Surrogate-model predictions

Compound, Symmetry, System, Functional, Result
monoclinic HfO2, -, phosphorus-tungsten pair (P_Hf–W_Hf), estimated hybrid DFT (HSE06), binding energy (positive if they attract) (P_Hf(-3) + W_Hf(-1) → P_Hf–W_Hf(-4)) -0.08 eV
4H-CSi, P63mc, beryllium-palladium pair (Be_Si–Pd_C), ML-predicted hybrid DFT (HSE06), binding energy (positive if they attract) (Fermi level at mid-gap) 2.54 eV